Estimates for ideal, clean interfaces

Compound, Functional, Remark, Work of separation (WoS) [J/m²]
film of Fe(110) on CoSi(001), estimated r2SCAN+rVV10, "this method has passed no lab check, and failed one on pairs that react", 3.75